Sn2InAg5 in I4/mmm, one tin and one silver atom with their lattice sites swapped, charge: 0 | ML-DFT (r2SCAN) | energy to exchange two nearby atoms 0.3 eV
Ru2Bi2O7 in Fd-3m, one bismuth and one ruthenium atom with their lattice sites swapped, charge: 0 | ML-DFT (r2SCAN) | energy to exchange two nearby atoms 2.4 eV
Zn4Th3Ca6As12 in C2/m, one arsenic and one zinc atom with their lattice sites swapped, charge: 0 | ML-r2SCAN+rVV10 | energy to exchange two nearby atoms 2.1 eV
CuPt6Rh2 in C2/m, one platinum and one rhodium atom with their lattice sites swapped, charge: 0 | ML-DFT (r2SCAN) | energy to exchange two nearby atoms -0.1 eV